Q: What does ML-r²SCAN+rVV10 give for Fd-3m MgAl2O4(100) on Pmc21 ScAlN2(110) [wurtzite (10-10)] (remark: this method failed a lab check)?
A: The interface separation energy is 2.80 J/m2.

Q: What does ML-r²SCAN+rVV10 give for the cubic Bi2Ru2O7(110)/tetragonal Na2HgO2(001) interface (remark: this method failed a lab check)?
A: The interface separation energy is 0.69 J/m2.

Task: estimate the ML-r²SCAN+rVV10 result for the orthorhombic IrGe(001)/trigonal Sb2Te(0001) interface (remark: this method failed a lab check).
Answer: interface separation energy 1.08 J/m2

Task: estimate the ML-r²SCAN+rVV10 result for P63mc ZnO(10-10) on I41md NbAs(103), fit 3 (remark: this method failed a lab check).
Answer: interface separation energy 1.23 J/m2

Q: What does ML-r²SCAN+rVV10 give for the tetragonal SrS2(001)/tetragonal LaSF(001) interface, coincidence cell 2 (remark: this method failed a lab check)?
A: The interface separation energy is 0.77 J/m2.

Task: estimate the ML-r²SCAN+rVV10 result for Im-3m Mo(110) on Fddd TiSi2(111) (remark: this method failed a lab check).
Answer: interface separation energy 4.07 J/m2

Task: estimate the ML-r²SCAN+rVV10 result for P63/mmc Pr(0001) on Pmmn RuB2(110), fit 3 (remark: this method failed a lab check).
Answer: interface separation energy 3.47 J/m2

Task: estimate the ML-r²SCAN+rVV10 result for the tetragonal ZrSiS(001)/trigonal HfS2(0001) interface (remark: this method failed a lab check).
Answer: interface separation energy 0.28 J/m2